Estimates, from a fitted model

For each compound: ML-estimated mean atomic volume [Å³]; ML-estimated total thermal conductivity [W/(m K)]; ML-estimated melting point [K]
Ag1 Na2 Si3: 22.5 1.73 890
In1 Ni3 Yb2: 17.24 19.8 1300
Ca1 Co1 F6 Na1: 13.41 2.48 1100
Ag1 As1 F3 Na1 O2: 13.52 1.21 730
B1 H6 Na3: 11.60 2.43 680
H3AuC3Y2Cl2 [P21/c]: 15.74 2.04 830
Au1 Br4 H4 Li1 O2 [Pnma, #62]: 18.33 0.87 440
C2 Fe13 Tb3: 13.51 9.3 1600
EuCd13: 22.7 25.2 740
As2 Na2 O1 V2: 17.04 3.23 1400
TlCd3As2Cl3: 26.1 0.82 830
Rh1 Si1 W2: 14.12 14.4 2200
Cl2 Ru4 S5: 17.04 5.1 1200
Be28 Ca1 Zr3: 10.01 39.2 2000
Gd2 O6 Se1: 13.14 3.10 1900
K5 O14 Pb2 Pr1 S2: 15.74 1.20 1200
Br6 Hf1 Rb2: 33.9 0.60 1100
NbH$_{10}$C$_2$P$_2$O$_4$: 10.47 2.17 490
Rb$_{0.9}$K$_{0.1}$W$_2$P$_3$O$_{13}$: 14.23 3.10 1200
Ba2 Hg1 Se3: 31.6 0.60 1400
Cu1 K2 O8 W2: 15.11 2.21 1300
Cu5 Na2 O14 Si4: 11.65 3.91 1400
Be4WO7: 8.82 8.2 1800
CsKTe3O10: 15.39 2.74 1200
Na$_{0.71}$Mg$_{0.5125}$Ca$_{1.5375}$Al$_{4.62}$Fe$_{0.26}$Si$_{1.16}$O$_{12}$: 12.66 2.85 1700
Mg1 N2 O6: 12.01 3.21 650
Li1 Ni5: 11.19 80 1500
Ce1 Mn12: 13.83 4.22 1500
Ga2 Ge1 Na2 Se6: 26.4 1.00 890
Ba1 Fe1 Nd1 O4: 14.43 3.08 1900
Ba1 Cd2 H5 O6 Sr6: 16.89 1.58 1300
NaCaAs: 25.0 2.60 1500